Estimates for ideal, clean interfaces

According to ML-predicted r2SCAN+rVV10, P63/mmc Ru(0001) on Im-3m V(100) has an ideal work of separation (W_sep) of 5.25 J/m^2.
At the ML-predicted r2SCAN+rVV10 level, ScSb(100) covered by Hf₃AlN(001) shows an ideal work of separation (W_sep) of 2.04 J/m^2.
At the ML-predicted r2SCAN+rVV10 level, Bi₁₂GeO₂₀(100) covered by Bi₂Ir₂O₇(100) (remark: this method failed a lab check: work of separation) shows an ideal work of separation (W_sep) of 1.2 J/m^2.
At the ML-predicted r2SCAN+rVV10 level, the TiAl(101)/SrSnO₃(001) (orthorhombic perovskite type) interface (remark: this method failed a lab check: a work of adhesion's change between two substrates) shows a separation work of 3.38 J/m^2.
According to ML-predicted r2SCAN+rVV10, BaO(100) covered by TiTe₂(0001) (remark: this method failed a lab check: work of separation) has an ideal work of separation (W_sep) of 0.42 J/m^2.
At the ML-predicted r2SCAN+rVV10 level, YIr₂(100) covered by YRh₂(100) shows an ideal work of separation (W_sep) of 5.02 J/m^2.
According to ML-predicted r2SCAN+rVV10, Fm-3m Ir(111) on Pm-3m NbRh3(111) has an ideal work of separation (W_sep) of 5.82 J/m^2.
According to ML-predicted r2SCAN+rVV10, BaF₂(111) covered by GaP(111)B has an ideal work of separation (W_sep) of 0.53 J/m^2.
At the ML-predicted r2SCAN+rVV10 level, KErS₂(0001) covered by YSi(001) (remark: this method failed a lab check: work of separation) shows an ideal work of separation (W_sep) of 0.26 J/m^2.
At the ML-predicted r2SCAN+rVV10 level, Pm-3m YbPd(110) on R-3c AlF3(10-14) (remark: this method failed a lab check: work of separation) shows an ideal work of separation (W_sep) of 1.48 J/m^2.
According to ML-predicted r2SCAN+rVV10, Fm-3m YP(100) on Pnma YCuS2(100) (remark: this method failed a lab check: work of separation) has an ideal work of separation (W_sep) of 0.86 J/m^2.
At the ML-predicted r2SCAN+rVV10 level, FeSn(10-10) covered by CrO₂(110) shows an ideal work of separation (W_sep) of 1.3 J/m^2.
According to ML-predicted r2SCAN+rVV10, LuNbO₄(22-1) covered by Ni₂B(101) (remark: this method failed a lab check: work of separation) has an ideal work of separation (W_sep) of 1.39 J/m^2.
At the ML-predicted r2SCAN+rVV10 level, ScSi(001) covered by YP(100) shows an ideal work of separation (W_sep) of 1.13 J/m^2.
At the ML-predicted r2SCAN+rVV10 level, Pm-3m PrHg(110) on P6222 NbSi2(10-10) shows an ideal work of separation (W_sep) of 2.54 J/m^2.
At the ML-predicted r2SCAN+rVV10 level, tetragonal BaTiO₃(110) covered by Hf₃Al₃C₅(0001) (remark: this method failed a lab check: work of separation) shows an ideal work of separation (W_sep) of 2.19 J/m^2.
At the ML-predicted r2SCAN+rVV10 level, Pd₃S(111) covered by ZrAl₃(101) shows an ideal work of separation (W_sep) of 4.42 J/m^2.
According to ML-predicted r2SCAN+rVV10, RbIO₃(11-20) covered by AgI(100) has an ideal work of separation (W_sep) of 0.32 J/m^2.
At the ML-predicted r2SCAN+rVV10 level, ScNi₂(111) covered by SrNb₄O₆(001) shows an ideal work of separation (W_sep) of 2.4 J/m^2.
At the ML-predicted r2SCAN+rVV10 level, Ti₃InN(111) covered by NbO(100) shows an ideal work of separation (W_sep) of 3.74 J/m^2.
According to ML-predicted r2SCAN+rVV10, LiBr(100) covered by BaNb₇O₉(001) (remark: this method failed a lab check: work of separation) has an ideal work of separation (W_sep) of 0.6 J/m^2.
At the ML-predicted r2SCAN+rVV10 level, I41md NbP(001) on Fm-3m K2PtCl6(100) (remark: this method failed a lab check: work of separation) shows an ideal work of separation (W_sep) of 1.91 J/m^2.
According to ML-predicted r2SCAN+rVV10, the Li(110)/NaF(110) (rock salt type) interface (remark: this method failed a lab check: a work of adhesion's change between two substrates) has a separation work of 0.81 J/m^2.
At the ML-predicted r2SCAN+rVV10 level, Pt(110) covered by Y₃Ge₅(001) shows an ideal work of separation (W_sep) of 4.36 J/m^2.
According to ML-predicted r2SCAN+rVV10, the Pd(001)/TaB(111) (CrB type) interface (remark: this method has passed no lab check, and failed one on pairs that react) has a separation work of 4.89 J/m^2.
At the ML-predicted r2SCAN+rVV10 level, the RuAl(110)/TiO₂(001) (anatase structure) interface (remark: this method failed a lab check: a work of adhesion's change between two substrates) shows a separation work of 1.57 J/m^2.
At the ML-predicted r2SCAN+rVV10 level, NiAl(110) covered by Ag(100) shows an ideal work of separation (W_sep) of 2.39 J/m^2.
At the ML-predicted r2SCAN+rVV10 level, BaSiO₃(001) covered by PtGe(011) (remark: this method failed a lab check: work of separation) shows an ideal work of separation (W_sep) of 1 J/m^2.
At the ML-predicted r2SCAN+rVV10 level, Ir(001) on Y2Si2O7(111) (thortveitite structure) (remark: this method failed a lab check: a work of adhesion's change between two substrates) shows a separation work of 1.32 J/m^2.
At the ML-predicted r2SCAN+rVV10 level, Pm-3m ErMg(100) on I41md TaAs(001) shows an ideal work of separation (W_sep) of 3.28 J/m^2.
According to ML-predicted r2SCAN+rVV10, AgCoO₂(10-10) covered by Zr(0001) (remark: this method failed a lab check: work of separation) has an ideal work of separation (W_sep) of 4.05 J/m^2.
At the ML-predicted r2SCAN+rVV10 level, Cmc21 MoP2(010) on P6222 TaGe2(10-11) shows an ideal work of separation (W_sep) of 1.9 J/m^2.